crystal  space group  theory  ω_p [eV]
CrCo2B4  Immm, No. 71  ML-r2SCAN  2.94